Calculated results with some random noise added

We ran approximate HSE06 on the +2 state of interstitial Mo atoms in Sc2O3 (bixbyite, unpaired electrons: 2) and found that its diffusion barrier (in all three dimensions) is 2.75 eV. When substitutional Hf on the Al site directly beside Zr substituting for Al in wurtzite AlN is calculated with approximate HSE06, the transition level above valence band (0/-1) is 4.62 eV. We ran approximate HSE06 on the first-neighbour pair formed by substitutional Sr on the Hf site and Al substituting for Hf in HfZrO4 in Pc (an ordered alloy) (remark: the host may rearrange around Al_Hf–Sr_Hf(0); the host may rearrange around Al_Hf–Sr_Hf(-1)) and found that its 0/-1 level, VBM-referenced is 0.94 eV. When the F_O-Zr_Y complex in cubic Y2O3 in Ia-3 is calculated with approximate HSE06, the transition level above valence band (+1/0) is 5.08 eV.